Properties predicted by machine learning for real and hypothetical materials:

- As$_{4}$CdMgSn$_{2}$ in I$\bar{4}$, Fe$_\text{Sn}$: ML-r²SCAN+rVV10 with HSE06 band edges (remark: further charges may be stable) charge-state transition level (+/0) referenced to the VBM 0.14 eV
- Ba$_{3}$O$_{7}$Sr$_{4}$ in Immm, Zr$_\text{Sr}$: ML-r²SCAN with HSE06 band edges (remark: further charges may be stable) charge-state transition level (+/0) referenced to the VBM 3.90 eV
- KSb2 in C2/m, Te on Sb's site: ML-r²SCAN+rVV10 with HSE06 band edges (remark: further charges may be stable) charge-state transition level (+/0) referenced to the VBM 0.31 eV
- LaLiSe2 in R3m, No. 160, Zr substituting for La (Zr_La): ML-HSE06 (remark: further charges may be stable) charge-state transition level (+/0) referenced to the VBM 2.08 eV
- CaO$_{4}$W in I4$_{1}$/a, Cl$_\text{O}$: ML-r²SCAN with HSE06 band edges (remark: further charges may be stable) charge-state transition level (+/0) referenced to the VBM 3.79 eV
- GeMg$_{2}$ in Fm$\bar{3}$m, Fe$_\text{Mg}$: ML-HSE06 (remark: further charges may be stable) charge-state transition level (+/0) referenced to the VBM 0.06 eV
- LaZnAsO in P4/nmm, Se on As's site: ML-r²SCAN with HSE06 band edges (remark: further charges may be stable) charge-state transition level (+/0) referenced to the VBM 1.29 eV
- CuS$_{2}$Y in Pnma, Mo$_\text{Y}$: ML-r²SCAN with HSE06 band edges (remark: further charges may be stable) charge-state transition level (+/0) referenced to the VBM 1.01 eV